Estimates for ideal, clean interfaces

When cubic AgBr(110) deposited on β-BeO2H2(001) is calculated with ML-estimated r2SCAN+rVV10, the work of separation is 0.3 J/m^2.
When Pm-3m LiTl(111) on P-3m1 Ba5Nb4O15(0001) is calculated with ML-estimated r2SCAN+rVV10 (remark: this method failed a lab check: work of separation), the work of separation is 1.4 J/m^2.
We ran ML-estimated r2SCAN+rVV10 on tetragonal Pd4S(110) deposited on tetragonal NbPd3(112) and found that its work of separation is 4 J/m^2.
We ran ML-estimated r2SCAN+rVV10 on P63/mcm Sc5Si3(10-10) on P21/c Ba2Bi2O5(100) (remark: this method failed a lab check: work of separation) and found that its work of separation is 2.3 J/m^2.
When tetragonal PtS(101) deposited on tetragonal AgYTe2(101) is calculated with ML-estimated r2SCAN+rVV10, the work of separation is 1.6 J/m^2.
When pyrochlore-type La2Zr2O7(110) deposited on rhombohedral LaAlO3(10-14) is calculated with ML-estimated r2SCAN+rVV10, the work of separation is 1.1 J/m^2.
When rhombohedral Pt2Te3(0001) deposited on cubic PrB6(111) is calculated with ML-estimated r2SCAN+rVV10, the work of separation is 0.6 J/m^2.
When monoclinic Pd7Se2(001) deposited on tetragonal Ba3TiS5(001) is calculated with ML-estimated r2SCAN+rVV10 (remark: this method failed a lab check: work of separation), the work of separation is 1.2 J/m^2.
When cubic FeRh(111) deposited on cubic SrO(100) is calculated with ML-estimated r2SCAN+rVV10 (remark: this method failed a lab check: work of separation), the work of separation is 2.1 J/m^2.
We ran ML-estimated r2SCAN+rVV10 on orthorhombic FeP2(010) deposited on monoclinic Ca3V2O8(100) and found that its work of separation is 0.6 J/m^2.
We ran ML-estimated r2SCAN+rVV10 on Cmcm InPO4(011) on Cmc21 Ge2ON2(110) and found that its work of separation is 1.5 J/m^2.
We ran ML-estimated r2SCAN+rVV10 on tetragonal InBi(001) deposited on hexagonal ZrB2(11-20) and found that its work of separation is 1.5 J/m^2.